# Estimates from a network trained on simulations for real and hypothetical materials (not calculations)

- Bi1 C2 Cs1 O6 in P2_1: ML-r2SCAN static dielectric constant 11
- BaSi2 in P21/m: ML-r2SCAN static dielectric constant 18
- K2Ni4W4SiO16F6 in C2/m: ML-r2SCANh static dielectric constant 9
- Cd2Mn(AsO4)2 in R3m: ML-r2SCAN+U and HSE06 static dielectric constant 10